At the ML-r2SCAN with HSE06 band edges level, a Zr-for-Y substitution in LaMo2N6Y (Pc) (in the growth regime where the defect forms most readily) (remark: further charges may be stable) shows a defect formation energy E^f for a mid-gap Fermi level of -0.04 eV. At the ML-r2SCAN+rVV10 with HSE06 band edges level, a Ta-for-Ba substitution in BaBi4Mg5 (P-3m1) (in the growth regime where the defect forms most readily) (remark: further charges may be stable) shows a defect formation energy E^f for a mid-gap Fermi level of 2.14 eV. According to ML-r2SCAN+rVV10 with HSE06 band edges, interstitial H in AsCa6PSb2 (P2_1/c) (in the growth regime where the defect forms most readily) (remark: further charges may be stable) has a defect formation energy E^f for a mid-gap Fermi level of 1.09 eV. At the ML-r2SCAN with HSE06 band edges level, Ba on Ag's site in Ag3AuSeS (I213) (in the growth that favours it most) (remark: further charges may be stable) shows a defect formation energy E^f for a mid-gap Fermi level of 1.26 eV. At the ML-r2SCAN with HSE06 band edges level, F on O's site in Zn3BeO4 (Pmn21) (in the growth that favours it most) (remark: further charges may be stable) shows a defect formation energy E^f for a mid-gap Fermi level of -0.38 eV. According to ML-r2SCAN with HSE06 band edges, a Ni-for-Hf substitution in Hf2N2S (P-3m1) (in the growth regime where the defect forms most readily) (remark: further charges may be stable) has a defect formation energy E^f for a mid-gap Fermi level of 3.17 eV. According to ML-r2SCAN+rVV10 with HSE06 band edges, Hf on Ta's site in Cu3TaTe4 (P-43m) (in the growth that favours it most) (remark: further charges may be stable) has a defect formation energy E^f for a mid-gap Fermi level of -0.04 eV. At the ML-r2SCAN with HSE06 band edges level, interstitial H in HfMo16O64Zr7 (C2/m) (in the growth regime where the defect forms most readily) (remark: further charges may be stable) shows a defect formation energy E^f for a mid-gap Fermi level of -0.28 eV. According to an ML model of the study of a defect (r2SCAN, against HSE06's band edges), interstitial H in Ge3Si (P-4m2) (remark: further charges may be stable) has a defect formation energy for a midgap Fermi level, minimized over the allowed atomic chemical potentials of 2.12 eV. At the ML-r2SCAN+rVV10 with HSE06 band edges level, an In antisite on the As site in AlAs3In2 (C222_1) (in the growth regime where the defect forms most readily) (remark: further charges may be stable) shows a defect formation energy E^f for a mid-gap Fermi level of 2.07 eV. At the ML-r2SCAN with HSE06 band edges level, a Zn-for-Ir substitution in B3CaIr (Pnma) (in the growth regime where the defect forms most readily) (remark: further charges may be stable) shows a defect formation energy E^f for a mid-gap Fermi level of 1.52 eV. At the ML model of the study of a defect (r2SCAN+rVV10, against HSE06's band edges) level, interstitial H in As4CdIn4Se (R3m) (remark: further charges may be stable) shows a defect formation energy for a midgap Fermi level, minimized over the allowed atomic chemical potentials of 1.23 eV.